Learned estimates of DFT results.

Formula  Symmetry  Method  Result
FeZn2B  No. 160  ML-r2SCAN  electronic density of states at the Fermi level N(E_F) 0.284 per eV per atom
ordered Sn0.5Ge0.5F2  No. 19  ML-GW (G0W0@r²SCAN)  estimated lowest direct bandgap 6.23 eV
TiSe2(0001)/TiSe2(0001) interface, coincidence cell 2  -  ML-r²SCAN+rVV10  interfacial contact potential 0.05 eV
La4In2NiMg  No. 166  ML-r2SCAN  theoretical density 6.25 g/cm3